Estimates for ideal, clean interfaces

## Pb(001) coating on Co2Si-structured Ni2Si(210)
ML-r²SCAN+rVV10 results
remark: this method has passed no lab check, and failed one on pairs that react
work of separation: 1.68 J/m²

## V6Si5(010)/YB2(10-10)
ML-r²SCAN+rVV10 results
work of separation: 4.9 J/m²

## PtGe(011)/RbDyO2(0001)
ML-r²SCAN+rVV10 results
remark: this method failed a lab check: work of separation
work of separation: 0.56 J/m²

## Pm-3m BaSnO3(100) on R-3m KTbS2(10-14)
ML-r²SCAN+rVV10 results
work of separation: 1.8 J/m²

## MoSi2(110)/In6S7(001)
ML-r²SCAN+rVV10 results
remark: this method failed a lab check: work of separation
work of separation: 1.13 J/m²

## Fd-3m C(100) on Pm-3m CsCl(100)
ML-r²SCAN+rVV10 results
work of separation: 0.59 J/m²

## Pd20Te7(11-20)/trigonal Pr2O3(0001)
ML-r²SCAN+rVV10 results
remark: this method failed a lab check: work of separation
work of separation: 1.23 J/m²

## Pt2Si(100)/ZrRh3(100)
ML-r²SCAN+rVV10 results
work of separation: 3.98 J/m²

## I-42m Zr3GeO8(001) on Pca21 ZrO2(110)
ML-r²SCAN+rVV10 results
work of separation: 2.06 J/m²

## ScPd3(110)/GaAs(110)
ML-r²SCAN+rVV10 results
remark: this method failed a lab check: work of separation
work of separation: 2.22 J/m²

## Pm-3m LaB6(111) on Im-3m Fe(111)
ML-r²SCAN+rVV10 results
work of separation: 2.64 J/m²

## P63/m Nb3S4(10-10) on F-43m BeTe(110)
ML-r²SCAN+rVV10 results
remark: this method failed a lab check: work of separation
work of separation: 0.86 J/m²

## Fm-3m NiSi2(111) on P6/mmm YB2(10-11)
ML-r²SCAN+rVV10 results
work of separation: 2.28 J/m²

## Im-3m Li(110) on R-3m RbYS2(10-14)
ML-r²SCAN+rVV10 results
remark: this method failed a lab check: work of separation
work of separation: 0.56 J/m²

## cubic TaN(100)/RhSi(100)
ML-r²SCAN+rVV10 results
work of separation: 2.38 J/m²

## Al(110)/Pt(110)
ML-r²SCAN+rVV10 results
work of separation: 6.45 J/m²

## LiRhO2(0001)/Ba2BiSbO6(10-11)
ML-r²SCAN+rVV10 results
work of separation: 1.5 J/m²

## RuO2(110)/TmIn3(110)
ML-r²SCAN+rVV10 results
work of separation: 3.2 J/m²

## ScPd3(110)/BaPdS2(110)
ML-r²SCAN+rVV10 results
remark: this method failed a lab check: work of separation
work of separation: 1.67 J/m²

## Sr3Ti2O7(001)/MnSe(100)
ML-r²SCAN+rVV10 results
work of separation: 1.22 J/m²

## Au(100)/TaO2(101)
ML-r²SCAN+rVV10 results
work of separation: 1.96 J/m²

## Yb(111)/LiPb(10-11)
ML-r²SCAN+rVV10 results
work of separation: 1.67 J/m²

## Ac(111)/TiRe(111)
ML-r²SCAN+rVV10 results
work of separation: 3.31 J/m²

## Ir3Ge7(110)/BaSnO3(100)
ML-r²SCAN+rVV10 results
remark: this method failed a lab check: work of separation
work of separation: 1.43 J/m²